Machine-learning estimates for possibly hypothetical materials (not calculations)

formula	space group	case	method	remark	result
HfB2MnCo8	R3m, #160	(11-20) surface plane	ML-r2SCAN	-	WF 4.3 eV
RuAl (100) deposited on BeO2H2 (011)	-	-	ML-r²SCAN+rVV10 with HSE06 band edges	this method failed a lab check	Ec − EF at the interface 2.3 eV
a-(TiO2)0.491(HfO2)0.366(Nb2O5)0.143	-	-	ML-r²SCAN+rVV10	a learned potential made the glass	elastic modulus (E) 116 GPa
Y2Sn3	Cmce, #64	(130) surface plane	ML-r2SCAN	-	surface energy σ 0.8 J/m^2